These calculated values have been blurred a little, so none is exact

approximate HSE06 run on monoclinic HfO2, Al substituting for Hf adjacent to Al occupying one Hf site finished: thermodynamic 0/-2 level above the valence band = 1.55 eV
approximate HSE06 run on θ-Al2O3 (C2/m), nearest-neighbor pair of a vacant oxygen site and fluorine at an oxygen site finished: binding energy of the neutral pair = 1.06 eV